Machine-learning estimates for known or invented materials (not first-principles results)

| Formula | Symmetry | Functional | Shear modulus [GPa] |
|---|---|---|---|
| cubic Sn4Ir2Cu | Fd-3m, No. 227 | ML-r2SCAN | 38.3 |
| U3Co9Ir4 | I4/mmm | ML-r2SCAN | 70 |
| cubic Cr6Mn | Fm-3m, No. 225 | ML-r2SCAN | 99 |
| monoclinic NbZr2Te4 | C2/m, No. 12 | ML-r2SCAN+rVV10 | 41.2 |
| trigonal Mg2CFe3P6O24 | P31m, No. 157 | ML-r2SCAN+U | 50 |
| monoclinic Tl6Mn2CsCl11 | P2_1/m, No. 11 | ML-r2SCAN+U+rVV10 | 7.8 |
| Sr4Sn11MoO16 | P-1 | ML-r2SCAN | 19.3 |
| tetragonal Al2PdHf | P4/mmm, No. 123 | ML-r2SCAN | 72 |